Values estimated by a neural network for known or invented materials

Formula  Space group  Method  Predicted bandgap [eV]
Sc9MnNi2O18  R-3  ML-HSE06  0.1
YCd2SbO6  R3  ML-HSE06  3.5
YZr2Pt2AuSb4  I-42d  ML-HSE06  1.0
TaMn2Zn2Co2F  Cc  ML-HSE06  0.0
CuNiO2  Cmme  ML-HSE06  2.6
K10MnGa9O20(OH)4  P1  ML-GW (G₀W₀@HSE06)  3.8
Ca2MgAu2O5  C222  ML-HSE06  2.5
K8Nb6Ni3O2  P31m  ML-HSE06  0.0